formula & symmetry & theory & ε″ (interband, 0.5 eV) \\
\hline
Ba2YPd2 & P4/mbm & ML-DFT-r2SCAN & 47 \\
PtPdRh$_2$ & F$\bar{4}$3m, #216 & ML-DFT-r2SCAN & 191 \\
Sr$_4$Ca$_4$La$_4$Nb$_3$As$_3$O$_4$ & I4/mmm, #139 & ML-r²SCAN+rVV10 & 24 \\
Ca$_2$Mg$_{13}$In$_{11}$Pt$_8$ & P6$_3$mc, #186 & ML-DFT-r2SCAN & 128 \\
HfNb6Mo2 & Pm-3n & ML-DFT-r2SCAN & 130 \\
Ba$_2$AlGeAs & Pmmn, #59 & ML-r²SCAN+rVV10 & 4.2 \\
PuFe$_2$Ni$_5$GeMo & P4mm, #99 & ML-DFT-r2SCAN & 75 \\
BaIn4Sc4 & I4/m & ML-DFT-r2SCAN & 47 \\
Sr$_2$Pd$_4$AsSc$_3$ & P$\bar{4}$m2, #115 & ML-r²SCAN+rVV10 & 56 \\
VCr$_2$Mn & F$\bar{4}$3m, #216 & ML-DFT-r2SCAN & 32 \\
CaPd$_3$Ga$_2$ & P6/mmm, #191 & ML-DFT-r2SCAN & 33 \\
Cu$_2$AuGa$_3$ & P4mm, #99 & ML-DFT-r2SCAN & 61 \\
La$_2$Ru$_2$Cu & Immm, #71 & ML-DFT-r2SCAN & 44 \\
SnSe & Fm-3m & ML-DFT-r2SCAN & 14 \\
BaCaCu4P4 & P-1 & ML-DFT-r2SCAN & 29 \\
VHf4C4 & I4/m & ML-DFT-r2SCAN & 40 \\
V$_6$Mo$_5$Si & Immm, #71 & ML-DFT-r2SCAN & 114 \\
Ca2Mg2ZnAl & Ibam & ML-DFT-r2SCAN & 81 \\
O2ZnB2 & I4/mmm & ML-DFT-r2SCAN & 2.0 \\
Nb$_2$Zn$_9$Bi$_3$Rh$_7$ & P$\bar{1}$, #2 & ML-DFT-r2SCAN & 52 \\
Sr$_2$Hf$_2$ZrSc$_2$RuO$_2$ & R3, #146 & ML-DFT-r2SCAN & 38 \\
SrAuZnSn & R3m, #160 & ML-DFT-r2SCAN & 27 \\
La$_5$Ge$_3$P & P6$_3$/mcm, #193 & ML-DFT-r2SCAN & 24 \\
Ba$_2$PtAl$_3$ & Fmmm, #69 & ML-DFT-r2SCAN & 52 \\
AgCdSb$_2$Se$_4$ & C2, #5 & ML-r²SCAN+rVV10 & 8 \\
Co$_2$MnZn & P4/mmm, #123 & ML-DFT-r2SCAN & 56 \\
Ru4NiC2S & P-6m2 & ML-DFT-r2SCAN & 61 \\
Ba2LaZn3 & P-3m1 & ML-DFT-r2SCAN & 69 \\
Ba$_2$ThNi$_3$Sn$_4$ & P$\bar{1}$, #2 & ML-DFT-r2SCAN & 54 \\
Y$_{33}$Sb$_2$P$_6$Ru$_6$Se$_{10}$ & P3m1, #156 & ML-DFT-r2SCAN & 43 \\
Bi$_3$RhPd & Cmcm, #63 & ML-DFT-r2SCAN & 77 \\
YPt$_2$Ga$_2$ & P4/nmm, #129 & ML-DFT-r2SCAN & 77 \\